ML estimates for materials that may not exist (not simulated directly)

Calculations on B5H3SeN2O4 in C2 with ML-HSE06 yield a predicted band gap of 4.21 eV. With ML-HSE06, we obtain for MgAl2C2 in P3m1 a predicted band gap of 2.38 eV. With ML-HSE06, we obtain for RbAl6Ge2F27 in R32 a predicted band gap of 8.66 eV. With ML-HSE06, we obtain for Li2BeTiO4 in I-4 a predicted band gap of 6.34 eV. With ML-HSE06, we obtain for AlZn4Ga3S10 in Ama2 a predicted band gap of 3.28 eV. Calculations on MnB6C in Amm2 with ML-GW (G0W0 from r²SCAN) yield a predicted band gap of 0.89 eV. Calculations on AgZnGaSe3 in C2221 with ML-HSE06 yield a predicted band gap of 1.62 eV. With ML-HSE06, we obtain for Cs3BrF2 in Immm a predicted band gap of 5.97 eV. With ML-GW (G0W0 from r²SCAN), we obtain for Rb2KYbF6 in P21/c a predicted band gap of 7.11 eV. With ML-HSE06, we obtain for TmZnAl in P63/mmc (remark: 4f levels left out) a predicted band gap of 0.00 eV. Calculations on ReSbO5 in I-4 with ML-DD-r²SCANH with spin-orbit coupling yield a predicted band gap of 4.89 eV. Calculations on AlGa2Sb3 in Cc with ML-HSE06+D3 yield a predicted band gap of 1.21 eV. Calculations on GaBi3O6 in P-4 with ML-HSE06 yield a predicted band gap of 3.56 eV. With ML-HSE06, we obtain for Li2Pb2O4·10H2O in P-1 a predicted band gap of 4.20 eV. With ML-HSE06, we obtain for V3BiO9 in Cc a predicted band gap of 3.85 eV. With ML-HSE06, we obtain for HfAu2O6 in C2/m a predicted band gap of 1.87 eV. With ML-HSE06, we obtain for MnHgF6 in R-3 a predicted band gap of 4.11 eV. Calculations on Zr15B6C2N7 in P1 with ML-HSE06 yield a predicted band gap of 0.00 eV. With ML-HSE06, we obtain for (NHXeSF5)(AsF6) in P-1 a predicted band gap of 5.12 eV. With ML-HSE06, we obtain for Sr2LiNpO6 in C2/m a predicted band gap of 2.98 eV. Calculations on TaCoSn in F-43m with ML-HSE06 yield a predicted band gap of 1.58 eV. Calculations on Ba4Fe6O13 in Iba2 with ML-HSE06 yield a predicted band gap of 2.89 eV. With ML-HSE06, we obtain for PbBi2NiO6 in R3 a predicted band gap of 2.76 eV. With ML-HSE06, we obtain for Lu8HfTi3Fe4O24 in Pmc21 a predicted band gap of 2.23 eV. With ML-DD-r²SCANH with spin-orbit coupling, we obtain for MgNi3O4 in Pm-3m a predicted band gap of 4.78 eV. Calculations on Mg2SnO4 in Pbam with ML-DD-RSH-CAM with spin-orbit coupling yield a predicted band gap of 6.38 eV. Calculations on RbScHgS3 in Cmcm with ML-HSE06 yield a predicted band gap of 2.79 eV. Calculations on PtZr2N2 in P-3m1 with ML-HSE06 yield a predicted band gap of 0.00 eV. With ML-HSE06, we obtain for ZrNi3S6 in P63mc a predicted band gap of 0.05 eV. Calculations on AgCuMnSiTe4 in I-4 with an ML model of an optimally tuned hybrid with spin-orbit coupling yield a predicted band gap of 1.40 eV. With ML-QSGW, we obtain for B3AlAs4 in P-43m a predicted band gap of 1.92 eV. Calculations on SnPt2GaLu3O11 in P63mc with ML-HSE06 yield a predicted band gap of 2.37 eV.